Learned estimates of DFT results for known or invented materials (not simulated directly).

formula, space group, theory, result
Sc4Se3SCl4, "Pm, no. 6", ML-r2SCAN, r2SCAN high-frequency relative permittivity 5.17
Sc2Zn2In6As2Se11, "P-1, no. 2", ML-r2SCAN, r2SCAN high-frequency relative permittivity 7.73
CaHfN2, "R-3m, no. 166", ML-r2SCANh, electronic contribution to the dielectric constant 7.28
RbNaCd2O3, "P42/mnm, no. 136", ML-HSE06, electronic contribution to the dielectric constant 3.61
Cs3KHf3TiO10, "P1, no. 1", ML-HSE06, electronic contribution to the dielectric constant 3.17
Al7BN8, "Cm, no. 8", ML-HSE06, electronic contribution to the dielectric constant 4.27
K3HfCuF12, I-42d, ML-HSE06, electronic contribution to the dielectric constant 2.29
RbMgWN3, "Cmcm, no. 63", ML-r2SCANh, electronic contribution to the dielectric constant 5.01